Estimated by a model fitted to DFT

estimated r2SCAN+rVV10 run on ZrN(100)/LaNi2(100) finished: work of interfacial separation = 2.15 J/m2
estimated r2SCAN+rVV10 run on PrMg2(100)/Zr2Ni(110) finished: work of interfacial separation = 2.58 J/m2
estimated r2SCAN+rVV10 run on Ni3Ge(100)/WC(10-10) finished: work of interfacial separation = 5.25 J/m2
estimated r2SCAN+rVV10 run on Mo3Ga(111)/Co2MnSi(111) finished: work of interfacial separation = 5.47 J/m2
estimated r2SCAN+rVV10 run on Ti5Si3(10-11)/WSi2(101) finished: work of interfacial separation = 3.67 J/m2
estimated r2SCAN+rVV10 run on Cu(100)/AgIn5Se8(001) (remark: this method failed a lab check: work of separation) finished: work of interfacial separation = 1.15 J/m2
estimated r2SCAN+rVV10 run on hexagonal La(0001)/CaCrO4(100) (remark: this method failed a lab check: work of separation) finished: work of interfacial separation = 2.57 J/m2
estimated r2SCAN+rVV10 run on Fm-3m Pb(111) on P63mc InN(0001)A (remark: this method failed a lab check: work of separation) finished: work of interfacial separation = 1.73 J/m2
estimated r2SCAN+rVV10 run on Pd3Sn(100)/PrN(100) (remark: this method failed a lab check: work of separation) finished: work of interfacial separation = 2.09 J/m2
estimated r2SCAN+rVV10 run on RbO(011)/Lu2Si2O7(110) finished: work of interfacial separation = 0.55 J/m2
estimated r2SCAN+rVV10 run on Rh(111)–B-terminated NbB2(0001) interface (remark: this method has passed no lab check, and failed one on pairs that react) finished: work of separation (WoS) = 5 J/m2
estimated r2SCAN+rVV10 run on ErSb(100)/SiC(100) [F-43m] (remark: this method failed a lab check: work of separation) finished: work of interfacial separation = 3 J/m2
estimated r2SCAN+rVV10 run on Ir(111)/BaNiO3(11-20) (remark: this method failed a lab check: work of separation) finished: work of interfacial separation = 1.86 J/m2
estimated r2SCAN+rVV10 run on Fe(110)/Ni3Sn4(001) finished: work of interfacial separation = 3.26 J/m2
estimated r2SCAN+rVV10 run on I4/mmm NbGa3(112) on Fm-3m Pb(111) finished: work of interfacial separation = 1.47 J/m2
estimated r2SCAN+rVV10 run on TaC(100)/ThN(111) finished: work of interfacial separation = 2.79 J/m2